Estimated by a model fitted to DFT

Within ML-predicted r2SCAN+rVV10, a film of P4/nmm CuMnAs(100) on P-6m2 WN(0001) is found to have a separation work of 4.09 J/m2. Within ML-predicted r2SCAN+rVV10, a film of Fm-3m Pb(100) on I4/mcm Ir3Si(001) is found to have a separation work of 2.79 J/m2. Within ML-predicted r2SCAN+rVV10, a film of P-3m1 PtSe2(0001) on Pm-3m TmIn3(111) is found to have a separation work of 1.05 J/m2. Cmcm LaRh(001) on Pnnm FeSe2(010) was studied in ML-predicted r2SCAN+rVV10 (remark: this method failed a lab check: work of separation), where its separation work equals 2.16 J/m2. Fm-3m HoS(100) on Pm-3m AuZn(100) was studied in ML-predicted r2SCAN+rVV10, where its separation work equals 1.74 J/m2. a film of Pm-3m MgAg(100) on Fm-3m PrN(100) was studied in ML-predicted r2SCAN+rVV10 (remark: this method failed a lab check: work of separation), where its separation work equals 1.12 J/m2. P-6m2 NbN(10-10) on Pm-3m CoAl(100) was studied in ML-predicted r2SCAN+rVV10, where its separation work equals 4.61 J/m2. a film of Fm-3m TiN(100) on I-4 Cu2ZnGeTe4(100) was studied in ML-predicted r2SCAN+rVV10 (remark: this method failed a lab check: work of separation), where its separation work equals 0.63 J/m2.